Machine-learning estimates for materials that may not exist (not first-principles results).

ML-r²SCAN predicts that tetragonal CoTiNbO₆ (space group P4₂nm, tetragonal) has an electron band mass of 1.46 m₀.